MgY2S4 [Cmcm], (130) surface by ML-r2SCAN+rVV10 → E<sub>surf</sub> 0.72 J/m^2
ordered NiSn<sub>0.25</sub>Ge<sub>0.75</sub> [P2<sub>1</sub>/m, monoclinic], (100) surface by ML-r2SCAN meta-GGA → E<sub>surf</sub> 1.46 J/m^2